According to ML-r²SCAN + spin-orbit coupling, monoclinic Ce1 In1 O3 (P2₁/c) has a spin-splitting parameter α of the conduction band of 0.0000 eV Å.